ML estimates for real and hypothetical materials (not first-principles results).

Crystal	Space group	System	Functional	Remark	Result
CuPtCl₄	Pbam, orthorhombic	(101) slab	ML-r2SCAN+rVV10	-	surface formation energy 0.2 J/m2
Sc(0001) on YAlO₃(100)	-	-	ML-r2SCAN+rVV10 with HSE06 band edges	-	barrier height ΦBn 2.3 eV
Ba₂CaF₆	P3̄m1, trigonal	(112̄0) slab	ML-r2SCAN+rVV10	-	surface formation energy 0.6 J/m2
Ce2TiN4	Cmce	-	ML-DFT (r2SCAN)	-	bulk elastic modulus 193 GPa
film of cubic C(100) on tetragonal ZnSnSb₂(110)	-	-	ML-r2SCAN+rVV10	this method failed a lab check	work of interfacial separation 2.5 J/m2
bilayer TaFe₂Te₃	-	-	ML-r2SCAN+rVV10	this method failed a lab check	interlayer separation energy 0.34 J/m2
Sr5AgIn4	P4/mmm	-	ML-DFT (r2SCAN)	-	bare plasma frequency ωpl 4.7 eV
Cr₄NiC₃	P6₃/mmc, hexagonal	-	ML-DFT (r2SCAN)	-	electron-phonon resistivity at 300 K 63 μΩ·cm
melt-quenched amorphous zinc gallium indium oxide (Ga/(Zn+Ga+In) = 0.21, In/(Zn+Ga+In) = 0.05)	-	-	ML-r2SCAN+rVV10	a learned potential made the glass	E-modulus 93 GPa
Al₀.₁₈₇₅Ga₀.₈₁₂₅As₀.₃₇₅Sb₀.₆₂₅/In₀.₀₆₂₅Ga₀.₉₃₇₅Sb heterojunction on a (001) In₀.₃₇₅Al₀.₆₂₅As substrate	-	-	ML-HSE06 + SOC	this method failed a lab check	valence band offset Ev(Al₀.₁₈₇₅Ga₀.₈₁₂₅As₀.₃₇₅Sb₀.₆₂₅) − Ev(In₀.₀₆₂₅Ga₀.₉₃₇₅Sb) -0.5 eV
β-In₀.₂₅Ga₁.₇₅O₃/β-Al₁.₅Ga₀.₅O₃ heterojunction on a (2̄01) β-Ga₂O₃ substrate	-	-	an ML model of a dielectric-dependent hybrid + SOC	this method failed a lab check	valence band offset Ev(β-In₀.₂₅Ga₁.₇₅O₃) − Ev(β-Al₁.₅Ga₀.₅O₃) 0.5 eV
SrCaNi₁₀	Pmmm, orthorhombic	-	ML-DFT (r2SCAN)	-	electron-phonon resistivity at 300 K 12 μΩ·cm
R-3c Ga2O3(0001) on Pmn21 Ag3PS4(100)	-	-	ML-r2SCAN+rVV10 with HSE06 band edges	-	valence band offset Ev(Ga₂O₃) − Ev(Ag₃PS₄) -1.4 eV
Pt(110) contact to single-layer GaS	-	-	ML-r2SCAN+rVV10 with HSE06 band edges	this method failed a lab check	barrier height ΦBn 1.0 eV
Cs5Rb3F8	R-3m	(01-12) surface	ML-DFT (r2SCAN)	-	ionization potential (IP) 5.4 eV
LaTc in contact with ZrO₂	-	-	ML-DFT (r2SCAN)	a learned potential made the glass	unrelaxed work of adhesion 3.1 J/m2
Li₁₂Gd₂Ge₆O₂₁	Cm, monoclinic	(010) slab	ML-DFT (r2SCAN)	-	ionization potential (IP) 5.6 eV
Sc₅AlAu₃	P6₃/mcm, hexagonal	(0001) slab	ML-DFT (r2SCAN)	-	surface formation energy 1.3 J/m2
interface between Co₂Si and GaN(0001)	-	-	ML-r2SCAN with HSE06 band edges	this method failed a lab check	barrier height ΦBn 1.0 eV
interface between Pt₅Ga₃ and O-terminated diamond(100)	-	-	ML-r2SCAN with HSE06 band edges	this method failed a lab check	barrier height ΦBn 3.0 eV
amorphous SiO2/HfO2 with an oxide layer of 75% Zr and 25% Y	-	-	ML-DFT (r2SCAN)	a learned potential made the glass; this method failed a lab check; the HfO2 is largely crystalline	gate threshold voltage shift -0.15 V
Ta3Sn on InGaP2(110)	-	-	ML-r2SCAN with HSE06 band edges	this method failed a lab check	barrier height ΦBn 0.8 eV
Ga₂TeF₄	Pc, monoclinic	-	ML-r2SCAN+rVV10	-	predicted Eg 1.4 eV
Zr6GeTe	Fdd2	-	ML-r2SCAN+rVV10	-	bulk elastic modulus 114 GPa